# Properties predicted by machine learning for materials that may not exist (not simulated directly)

crystal & space group & case & theory & remark & result \\
\hline
cubic In$_{3}$Ni & Pm-3n & - & ML-DFT (r2SCAN) & - & Im ε$_{inter}$ at ħω = 2 eV 27.2 \\
tetragonal MgTiIr & P4/nmm & - & ML-DFT (r2SCAN) & - & R(450 nm) 49.5 % \\
cubic Sc$_{5}$Sb$_{5}$Te$_{3}$ & Im-3m & - & ML-r2SCAN+rVV10 & - & Im ε$_{inter}$ at ħω = 0.75 eV 19.7 \\
orthorhombic Sc$_{3}$RhZn$_{2}$ & Pnma & - & ML-DFT (r2SCAN) & - & worst-axis resistivity scaling figure of merit ρ$_{0}$ × λ 40.3 ×10⁻¹⁶ Ω m² \\
orthorhombic Y$_{5}$PtB$_{2}$ & Pbam & - & ML-DFT (r2SCAN) & - & Im ε$_{inter}$ at ħω = 0.5 eV 54 \\
orthorhombic ZrNi$_{3}$ & Immm & - & ML-DFT (r2SCAN) & - & color coordinate L* 81.4 \\
tetragonal BaCa$_{2}$YPd & P4/mmm & - & ML-DFT (r2SCAN) & - & color coordinate L* 78.9 \\
tetragonal Cu$_{2}$InAlTe$_{4}$ & I-4 & Mn$_\text{In}$, in the growth that favours it most & ML-r2SCAN+rVV10 with HSE06 band edges & further charges may be stable & formation energy (charge -1, Fermi level at VBM) 0.68 eV \\
NaBa2ReN4 & P21/m & interstitial N, in the growth that favours it most & ML-r2SCAN with HSE06 band edges & further charges may be stable & formation energy (charge -1, Fermi level at VBM) 4.63 eV \\
monoclinic Co$_{3}$As$_{9}$IrN$_{3}$ & Pm & - & ML-DFT (PBEsol) & - & volume per atom 14.8 Å³/atom \\
hexagonal Nd$_{2}$Mn$_{12}$P$_{7}$ & P-6 & - & ML-DFT (r2SCAN) & 4f moments left out & volume scaling exponent of the magnetic moment 1.28 \\
Cmcm HfGe2(010) on Pnnm OsAs2(001), fit 2 & - & - & ML-r2SCAN+rVV10 with HSE06 band edges & this method failed a lab check & hole barrier height 0.47 eV \\